Learned estimates of DFT results for materials that may not exist (not calculations)

CuGaSe$_2$ (110) (I$\bar{4}$2d) covered by ZrO$_2$ (101) (P4$_2$/nmc) | ML-r2SCAN+rVV10 with HSE06 band edges | conduction band offset (ZrO$_2$ relative to CuGaSe$_2$) 1.1 eV
YScO$_3$ (001) (Pnma) covered by Ba$_2$SnO$_4$ (001) (I4/mmm), lattice match 3 | ML-r2SCAN+rVV10 with HSE06 band edges | conduction band offset (Ba$_2$SnO$_4$ relative to YScO$_3$) -2.1 eV
BaZnF$_4$ (010) (Cmc2$_1$) covered by BaMg$_2$Bi$_2$ (10$\bar{1}$1) (P$\bar{3}$m1) | ML-r2SCAN+rVV10 with HSE06 band edges | conduction band offset (BaMg$_2$Bi$_2$ relative to BaZnF$_4$) 0.0 eV
F-43m TiPtGe(100) on P-3m1 La2O3(0001), fit 3 | ML-r2SCAN+rVV10 with HSE06 band edges | conduction band offset (TiPtGe relative to La$_2$O$_3$) -0.7 eV
Y$_3$Al$_5$O$_{12}$ (110) (Ia$\bar{3}$d) covered by Ca$_3$SiO (100) (Pnma) | ML-r2SCAN+rVV10 with HSE06 band edges | conduction band offset (Ca$_3$SiO relative to Y$_3$Al$_5$O$_{12}$) -0.7 eV
Na$_2$HgO$_2$ (110) (I4/mmm) covered by MgSe$_2$ (110) (Pa$\bar{3}$) | ML-r2SCAN+rVV10 with HSE06 band edges | conduction band offset (MgSe$_2$ relative to Na$_2$HgO$_2$) 1.3 eV
Pnma Cs2S(001) on P3m1 CuScS2(11-20) | ML-r2SCAN+rVV10 with HSE06 band edges | conduction band offset (Cs$_2$S relative to CuScS$_2$) 1.0 eV
YN (100) (Fm$\bar{3}$m) covered by CuScO$_2$ (10$\bar{1}$0) (P6$_3$/mmc) | ML-r2SCAN+rVV10 with HSE06 band edges | conduction band offset (CuScO$_2$ relative to YN) 1.6 eV
Lu$_2$Sn$_2$O$_7$ (110) (Fd$\bar{3}$m) covered by NaMgF$_3$ (101) (Pnma) | ML-r2SCAN+rVV10 with HSE06 band edges | conduction band offset (NaMgF$_3$ relative to Lu$_2$Sn$_2$O$_7$) 2.5 eV
BaSnO$_3$ (110) (Pm$\bar{3}$m) covered by Na$_2$HgO$_2$ (001) (I4/mmm) | ML-r2SCAN+rVV10 with HSE06 band edges | conduction band offset (Na$_2$HgO$_2$ relative to BaSnO$_3$) 2.0 eV
SiO$_2$ (10$\bar{1}$0) (P3$_2$21) covered by Al$_4$C$_3$ (0001) (R$\bar{3}$m) | ML-r2SCAN+rVV10 with HSE06 band edges | conduction band offset (Al$_4$C$_3$ relative to SiO$_2$) -2.3 eV
GeTe (100) (Fm$\bar{3}$m) covered by TlI (001) (Cmcm) | ML-r2SCAN+rVV10 with HSE06 band edges | conduction band offset (TlI relative to GeTe) 0.4 eV
Ge (100) (Fd$\bar{3}$m) covered by Cu$_3$TaTe$_4$ (100) (P$\bar{4}$3m), lattice match 2 | ML-r2SCAN+rVV10 with HSE06 band edges | conduction band offset (Cu$_3$TaTe$_4$ relative to Ge) 0.1 eV
P-4m2 CdZnTe2(100) [zincblende (110)] on R3m GeTe(11-20) | ML-r2SCAN+rVV10 with HSE06 band edges | conduction band offset (CdZnTe$_2$ relative to GeTe) 0.2 eV
CdS (10$\bar{1}$0) (P6$_3$mc) covered by BiS$_2$ (10$\bar{1}$) (C2/m) | ML-r2SCAN+rVV10 with HSE06 band edges | conduction band offset (BiS$_2$ relative to CdS) -0.2 eV
SnO$_2$ (100) (P4$_2$/mnm) covered by Ag$_3$PS$_4$ (010) (Pmn2$_1$) | ML-r2SCAN+rVV10 with HSE06 band edges | conduction band offset (Ag$_3$PS$_4$ relative to SnO$_2$) 1.9 eV
Sr$_3$Sn$_2$O$_7$ (100) (Cmcm) covered by ZnAl$_2$Se$_4$ (100) (I$\bar{4}$) | ML-r2SCAN+rVV10 with HSE06 band edges | conduction band offset (ZnAl$_2$Se$_4$ relative to Sr$_3$Sn$_2$O$_7$) -2.5 eV
P-3m1 CaCd2As2(0001) on R-3m Sb2Te3(0001) | ML-r2SCAN+rVV10 with HSE06 band edges | conduction band offset (CaCd$_2$As$_2$ relative to Sb$_2$Te$_3$) 1.3 eV
Al$_2$O$_3$ (0001) (R$\bar{3}$c) covered by KNbO$_3$ (010) (Amm2) | ML-r2SCAN+rVV10 with HSE06 band edges | conduction band offset (KNbO$_3$ relative to Al$_2$O$_3$) -5.2 eV
ZnCN$_2$ (110) (I$\bar{4}$2d) covered by LiZnN (110) (F$\bar{4}$3m) | ML-r2SCAN+rVV10 with HSE06 band edges | conduction band offset (LiZnN relative to ZnCN$_2$) -1.4 eV
Cu$_3$NbSe$_4$ (110) (P$\bar{4}$3m) covered by BaI$_2$ (100) (Pnma) | ML-r2SCAN+rVV10 with HSE06 band edges | conduction band offset (BaI$_2$ relative to Cu$_3$NbSe$_4$) 0.4 eV
YNiSb (110) (F$\bar{4}$3m) covered by Rb$_2$PbCl$_6$ (110) (Fm$\bar{3}$m) | ML-r2SCAN+rVV10 with HSE06 band edges | conduction band offset (Rb$_2$PbCl$_6$ relative to YNiSb) -0.5 eV
Sc$_2$Te$_3$ (001) (Fddd) covered by CaCl$_2$ (110) (Fm$\bar{3}$m) | ML-r2SCAN+rVV10 with HSE06 band edges | conduction band offset (CaCl$_2$ relative to Sc$_2$Te$_3$) 2.5 eV
Fd-3m La2Hf2O7(110) on P-3m1 CaI2(0001) | ML-r2SCAN+rVV10 with HSE06 band edges | conduction band offset (La$_2$Hf$_2$O$_7$ relative to CaI$_2$) 2.2 eV
P-3m1 Ba3MgNb2O9(11-20) on P4mm BaTiO3(100), fit 2 | ML-r2SCAN+rVV10 with HSE06 band edges | conduction band offset (Ba$_3$MgNb$_2$O$_9$ relative to BaTiO$_3$) 0.6 eV
CaHBr (001) (P4/nmm) covered by BiOI (001) (P4/nmm) | ML-r2SCAN+rVV10 with HSE06 band edges | conduction band offset (BiOI relative to CaHBr) -2.6 eV
GeTe (11$\bar{2}$0) (R3m) covered by Sr$_2$SnS$_4$ (100) (Ama2) | ML-r2SCAN+rVV10 with HSE06 band edges | conduction band offset (Sr$_2$SnS$_4$ relative to GeTe) 0.8 eV
UO$_3$ (100) (Pm$\bar{3}$m) covered by MoS$_2$ (0001) (R3m) | ML-r2SCAN+rVV10 with HSE06 band edges | conduction band offset (MoS$_2$ relative to UO$_3$) 0.2 eV
Ca$_3$SiO (100) (Pnma) covered by InSe (0001) (P6$_3$/mmc) | ML-r2SCAN+rVV10 with HSE06 band edges | conduction band offset (InSe relative to Ca$_3$SiO) -0.8 eV
RhF$_3$ (01$\bar{1}$2) (R$\bar{3}$c) covered by Ge$_2$As$_2$Te$_5$ (0001) (P$\bar{3}$m1) | ML-r2SCAN+rVV10 with HSE06 band edges | conduction band offset (Ge$_2$As$_2$Te$_5$ relative to RhF$_3$) -1.1 eV
BeTe (110) (F$\bar{4}$3m) covered by TeO$_3$ (0001) (R$\bar{3}$c) | ML-r2SCAN+rVV10 with HSE06 band edges | conduction band offset (TeO$_3$ relative to BeTe) -2.0 eV
trigonal MgCl2(0001) grown on rhombohedral BaSnF6(11-20) | ML-r2SCAN+rVV10 with HSE06 band edges | conduction band offset (MgCl$_2$ relative to BaSnF$_6$) 1.4 eV